Output of a DFT surrogate for known or invented materials (not calculations).

With ML-DFT-r2SCAN, we obtain for AlH2 [Fm-3m] an intrinsic resistivity at 300 K of 10.3 micro-ohm cm.
Calculations on Ni2Si [P-3m1] with ML-DFT-r2SCAN yield an intrinsic resistivity at 300 K of 9.9 micro-ohm cm.
Calculations on CaCuSb₂ [No. 129] with ML-DFT-r2SCAN yield an intrinsic resistivity at 300 K of 36.6 micro-ohm cm.
With ML-DFT-r2SCAN, we obtain for Ti₄Nb₂Zn₂Pd₂O₉ [No. 15] an intrinsic resistivity at 300 K of 48 micro-ohm cm.
With ML-DFT-r2SCAN, we obtain for LaRuAs [No. 109] an intrinsic resistivity at 300 K of 106 micro-ohm cm.
Calculations on Au₄ZnAl [No. 15] with ML-DFT-PBEsol yield an intrinsic resistivity at 300 K of 12.4 micro-ohm cm.
Calculations on TaRh3 [P-6m2] with ML-PBEsol+SOC yield an intrinsic resistivity at 300 K of 17.1 micro-ohm cm.
With ML-DFT-r2SCAN, we obtain for YP [No. 63] an intrinsic resistivity at 300 K of 39.1 micro-ohm cm.
With ML-DFT-PBEsol, we obtain for Sc₁₃Ge₁₆ [No. 65] an intrinsic resistivity at 300 K of 66 micro-ohm cm.
With ML-DFT-r2SCAN, we obtain for YZn₂ [No. 194] an intrinsic resistivity at 300 K of 58 micro-ohm cm.
With ML-DFT-r2SCAN, we obtain for ZrRuP₂ [No. 8] an intrinsic resistivity at 300 K of 57 micro-ohm cm.
Calculations on CaSc3Ge2C2 [P63/mmc] with ML-DFT-r2SCAN yield an intrinsic resistivity at 300 K of 34.9 micro-ohm cm.
Calculations on N₂MnGe [No. 139] with ML-DFT-PBEsol yield an intrinsic resistivity at 300 K of 37.4 micro-ohm cm.
Calculations on Ir₃S [No. 63] with ML-DFT-r2SCAN yield an intrinsic resistivity at 300 K of 21.7 micro-ohm cm.
With ML-DFT-r2SCAN, we obtain for WRu₇ [No. 187] an intrinsic resistivity at 300 K of 13.8 micro-ohm cm.
Calculations on NbCd₇Hg₂₈Te₇S₃₃ [No. 147] with ML-DFT-r2SCAN yield an intrinsic resistivity at 300 K of 115 micro-ohm cm.
Calculations on CeLi [No. 221] with ML-DFT-PBEsol yield an intrinsic resistivity at 300 K of 50 micro-ohm cm.
Calculations on Ca₂NiIn₂ [No. 12] with ML-DFT-PBEsol yield an intrinsic resistivity at 300 K of 30.5 micro-ohm cm.
With ML-DFT-PBEsol, we obtain for Ni₃ZnAlGe₅ [No. 71] an intrinsic resistivity at 300 K of 20.1 micro-ohm cm.
Calculations on Li₂Rh₂C [No. 123] with ML-DFT-r2SCAN yield an intrinsic resistivity at 300 K of 8.3 micro-ohm cm.
With ML-DFT-r2SCAN, we obtain for NdGa₃Co₁₃Ge₄ [No. 25] an intrinsic resistivity at 300 K of 64 micro-ohm cm.
Calculations on MgNb₃C₃ [No. 214] with ML-DFT-PBEsol yield an intrinsic resistivity at 300 K of 63 micro-ohm cm.
With ML-PBEsol+SOC, we obtain for AgRhSn₂ [No. 63] an intrinsic resistivity at 300 K of 24.3 micro-ohm cm.
Calculations on Ta₂Nb₂V₇Ge [No. 164] with ML-DFT-r2SCAN yield an intrinsic resistivity at 300 K of 116 micro-ohm cm.
With ML-DFT-r2SCAN, we obtain for Ti₄AgCo₆ [No. 65] an intrinsic resistivity at 300 K of 31.4 micro-ohm cm.
With ML-DFT-r2SCAN, we obtain for Ba₂Mg₃InCu₂ [No. 156] an intrinsic resistivity at 300 K of 43.4 micro-ohm cm.
Calculations on Y₉In₈SbPd₁₄ [No. 189] with ML-DFT-r2SCAN yield an intrinsic resistivity at 300 K of 57 micro-ohm cm.
With ML-DFT-r2SCAN, we obtain for SrIrAl₉ [No. 194] an intrinsic resistivity at 300 K of 26.7 micro-ohm cm.
Calculations on BaMgAu₄In₂ [No. 5] with ML-DFT-r2SCAN yield an intrinsic resistivity at 300 K of 34.3 micro-ohm cm.
With ML-DFT-r2SCAN, we obtain for YTi₃₆C₃₄ [No. 35] an intrinsic resistivity at 300 K of 28.7 micro-ohm cm.
Calculations on BaIr₂Ga₉ [No. 191] with ML-DFT-r2SCAN yield an intrinsic resistivity at 300 K of 37.8 micro-ohm cm.
With ML-DFT-r2SCAN, we obtain for ScMgZn [No. 63] an intrinsic resistivity at 300 K of 24.1 micro-ohm cm.